Surrogate-model predictions

compound  functional  remark  work of separation [J/m²]
Fm3̄m LaTe(100)/F4̄3m ZrCoBi(110) stack  ML-predicted r²SCAN+rVV10  this method failed a lab check: work of separation  1.3
Pm3̄m CsBr(110)/I4₁/amd TiO₂(101) stack  ML-predicted r²SCAN+rVV10  -  0.4